Machine-learning estimates, not calculations

Task: estimate the surrogate HSE06 hybrid DFT result for Ta on Ga's site next to Y on Ga's site in zinc-blende GaP (F-43m).
Answer: pair binding energy for (Ta_Ga–Y_Ga)^- from Ta_Ga^- + Y_Ga^0 (isolated defects minus complex) 0.13 eV

Q: What does surrogate HSE06 hybrid DFT give for the complex formed by a native oxygen interstitial and substitutional lithium on the gallium site (O_i–Li_Ga) in beta-Ga2O3 (#12)?
A: The pair binding energy for Fermi energy at mid-gap (isolated defects minus complex) is 1.12 eV.

Q: What does ML-HSE06 hybrid DFT give for the complex formed by substitutional niobium on the zirconium site and substitutional barium on the zirconium site (Nb_Zr–Ba_Zr) in m-ZrO2 (remark: shallow levels aren't counted)?
A: The ε(+/−) − Ev is 1.43 eV.

Q: What does surrogate HSE06 hybrid DFT give for the complex formed by substitutional tellurium on the oxygen site and substitutional strontium on the hafnium site (Te_O–Sr_Hf) in m-HfO2?
A: The pair binding energy for neutral defects (isolated defects minus complex) is 3.52 eV.

Task: estimate the estimated r2SCAN meta-GGA result for Ti migration by the interstitial mechanism in GaN (P63mc) (wurtzite, charge +4).
Answer: migration barrier 1.75 eV

Q: What does ML-predicted HSE06 hybrid DFT give for the complex formed by substitutional sulfur on the carbon site and substitutional bismuth on the carbon site (S_C–Bi_C) in β-SiC?
A: The pair binding energy for (Bi_C–S_C)^3+ from Bi_C^+ + S_C^2+ (isolated defects minus complex) is -0.87 eV.

Task: estimate the ML-predicted HSE06 hybrid DFT result for the complex formed by an indium vacancy and substitutional lutetium on the indium site (V_In–Lu_In) in c-In2O3 (remark: shallow levels aren't counted).
Answer: ε(2+/+) − Ev 0.55 eV

Task: estimate the ML-HSE06 hybrid DFT result for the complex formed by substitutional oxygen on the nitrogen site and substitutional lithium on the boron site (O_N–Li_B) in h-BN (#194) (remark: shallow levels aren't counted).
Answer: ε(+/0) − Ev 0.66 eV

Q: What does estimated HSE06 hybrid DFT give for vacancy-mediated gallium diffusion on the oxygen sublattice in garnet Y3Al5O12 (singly positive)?
A: The migration barrier is 2.65 eV.

Q: What does estimated HSE06 hybrid DFT give for the complex formed by the copper interstitial and a substitutional selenium dopant (Cu_i–Se_Si) in Si?
A: The pair binding energy for neutral defects (isolated defects minus complex) is 0.78 eV.

Task: estimate the ML-estimated HSE06 hybrid DFT result for the complex formed by substitutional indium on the zirconium site and substitutional aluminum on the zirconium site (In_Zr–Al_Zr) in HfZrO4 (#7) (ordered alloy).
Answer: pair binding energy for (Al_Zr–In_Zr)^2- from Al_Zr^- + In_Zr^- (isolated defects minus complex) 0.03 eV

Task: estimate the ML-HSE06 hybrid DFT result for the complex formed by substitutional iodine on the oxygen site and substitutional bromine on the oxygen site (I_O–Br_O) in alpha-quartz SiO2 (#154).
Answer: pair binding energy for (Br_O–I_O)^- from Br_O^- + I_O^0 (isolated defects minus complex) 0.77 eV

Q: What does ML-HSE06 hybrid DFT give for the complex formed by substitutional yttrium on the indium site and substitutional sodium on the gallium site (Y_In–Na_Ga) in InGaZnO4 (#10) (ordered alloy)?
A: The pair binding energy for Fermi energy at mid-gap (isolated defects minus complex) is 0.03 eV.

Q: What does ML-predicted r2SCAN meta-GGA give for vacancy-mediated phosphorus diffusion on the titanium sublattice in rock-salt TiC?
A: The migration barrier is 4.67 eV.

Task: estimate the ML-predicted HSE06 hybrid DFT result for phosphorus hopping between interstitial positions in ZnTe (singly negative).
Answer: migration barrier 0.84 eV

Q: What does ML-predicted HSE06 hybrid DFT give for Cu migration by the interstitial mechanism in WSe2 (P63/mmc) (bulk 2H, charge +1)?
A: The migration barrier is 0.48 eV.